Estimated by a model fitted to DFT

Crystal; Case; Functional; Remark; Ε(+2/0) referenced to the valence band edge [eV]
3C-SiC; one Cl atom in an interstitial position directly beside one Sb atom in place of a host Si atom; ML-predicted HSE06; shallow levels aren't counted; 1.47